Estimates for ideal, clean interfaces

When the Al-ended Nb2AlC(0001) (211 MAX type)/Pd(001) interface is calculated with ML-r2SCAN+rVV10 (remark: this method has passed no lab check, and failed one on pairs that react), the ideal work of separation (W_sep) is 5.24 J/m2.

We ran ML-r2SCAN+rVV10 on an Ir(100)/CoGe2(111) stack and found that its separation work is 4.51 J/m2.

When a RhTe(10-10)/Nb2O5(100) stack is calculated with ML-r2SCAN+rVV10 (remark: this method failed a lab check: work of separation), the separation work is 0.33 J/m2.

When a Ti2O(0001)/VN(100) stack is calculated with ML-r2SCAN+rVV10, the separation work is 4.31 J/m2.